* Nb(110) on TaN(001) (rock salt structure): ML-r2SCAN+rVV10 equilibrium interfacial distance d0 2.11 Å